Estimates, from a fitted model

ML-estimated bulk modulus [GPa]
Dy2CdSi2 90
GeRh2Sn 150
KMg3Mo2ClO9 50
Na12HfSn4Se16 24
triclinic NdAl2B28 (P1) 200
Ce1.26Ga6.74O12 150
Zn0.74Fe0.108Mn0.072Ca0.08Cr1.99O4 200
Fe0.3Co0.7B 270
HfVMo 170